Within an ML model of a dielectric-dependent hybrid + SOC, the β-Ga0.5Al1.5O3/β-Al0.25In0.25Ga1.5O3 interface (substrate: β-Al1.5In0.25Ga0.25O3(−201)) (remark: this method failed a lab check) is found to have a ΔEv (β-Al1.5Ga0.5O3 relative to β-Al0.25In0.25Ga1.5O3) of -0.55 eV.
the LaScO3/NaSbO3 interface (substrate: KTaO3(001)) was studied in an ML model of a dielectric-dependent hybrid + SOC (remark: this method failed a lab check), where its ΔEv (LaScO3 relative to NaSbO3) equals 0.58 eV.
the SrSn0.75Zr0.25O3/LaScO3 interface (substrate: BiYO3(001)) was studied in an ML model of a dielectric-dependent hybrid + SOC (remark: this method failed a lab check), where its ΔEv (SrZr0.25Sn0.75O3 relative to LaScO3) equals -0.52 eV.
Within an ML model of a dielectric-dependent hybrid + SOC, the β-Al0.75In0.5Ga0.75O3/β-In0.25Al0.75GaO3 interface (substrate: β-In0.25Ga1.75O3(001)) (remark: this method failed a lab check) is found to have a ΔEv (β-Al0.75In0.5Ga0.75O3 relative to β-Al0.75In0.25GaO3) of 0.07 eV.